Estimates, from a fitted model

# ML-estimated band gap [eV]; ML-estimated atomic volume [Å³]; ML-estimated bulk modulus [GPa]; ML-estimated rigidity modulus [GPa]
CaFS: 2.86 17.47 62 32
Tb₀.₂Os₀.₈O₂: 0.30 11.53 210 80
Al₀.₉₅Ga₀.₀₅P₀.₁₈Sb₀.₈₂: 1.54 27.1 62 33
LiCa₃Ru₀.₉₈Te₀.₀₂O₆: 1.40 11.94 110 61
Dy(AgS)₃: 1.74 20.9 63 21
Ba₂NdTaO₆: 4.36 15.78 140 59
I41/amd LaBiP2O8: 4.82 13.32 100 43
Pb0.9Fe0.1Se: 0.42 27.9 46 21
cubic Cd₀.₈₅Ba₀.₁₅Te (F4̄3m, #216): 1.63 34.3 37 13
Ba₂TaIrO₆: 2.27 13.45 180 80
Bi₃ClS₀.₃₂O₃.₆₈: 2.44 18.82 38 21
Ba₃Mn₂WO₉: 1.50 13.47 130 65
AuP2: 1.04 18.55 90 41
Cs4BiAs3Se1.4Te5.6: 0.47 38.3 18 9
CsGd₉(Cd₂Se₉)₂: 2.01 28.7 53 20
Mn₀.₃Ge₀.₇S: 1.63 20.4 42 24
BaLiAs: 1.31 26.9 37 27
Zn₁.₉₄Cd₀.₀₆PSbSe₅: 1.80 25.4 32 16
GaAg₁₇Ge₂S₁₄: 1.34 20.3 52 14
K₀.₁₅Na₂.₈₅P: 1.41 24.1 26 15
As₆H₆Br₂HgNO: 2.22 18.33 17 8
ZnErAgSe₃: 1.89 23.5 53 24
In4Fe2GeS10: 1.51 21.7 51 23
BaLa₂Se₅O₁₄: 4.75 15.86 45 21
Rb0.75Cs0.25Zn2BCl2O3: 6.27 21.7 27 13
CrCuPSe₃S: 1.12 21.1 39 21
Li₀.₅GePb₁.₇₂Eu₀.₀₃S₄: 2.06 24.0 34 17
La(InTe₂)₃: 0.69 32.9 33 17
Pb0.72Sn0.28Te: 0.11 32.8 41 24
Mg0.41Mn0.59SiN2: 3.69 10.74 180 100
Cu2Sn0.91Si0.09S3: 1.20 19.89 72 27
Nb₀.₀₆V₁.₉₄O₅: 2.17 12.84 69 38